Learned estimates of DFT results

| Crystal | Symmetry | Method | sum of infrared (IR) band intensities [km/mol] |
|---|---|---|---|
| orthorhombic B2F2Se3Sn | Pnma, orthorhombic | ML-r2SCAN meta-GGA | 3879 |
| orthorhombic FI16In2KY6 | Pmmn, orthorhombic | ML-PBEsol+U | 3137 |
| KMgH3 | P63/mmc | ML-r2SCAN meta-GGA | 8942 |
| orthorhombic Al2As2InSb | Amm2, orthorhombic | ML-r2SCAN+rVV10 and r2SCAN | 1680 |
| rhombohedral Ba4MoPaRb3Se10 | R3m, rhombohedral | ML-r2SCAN+rVV10 and r2SCAN | 2966 |
| rhombohedral FrSe6SmTe5 | R-3m, rhombohedral | ML-r2SCAN+rVV10 and r2SCAN | 3605 |
| orthorhombic AlInP2S8 | P222, orthorhombic | ML-r2SCAN+rVV10 and r2SCAN | 3705 |
| orthorhombic F5GaMg | P212121, orthorhombic | ML-r2SCAN meta-GGA | 1833 |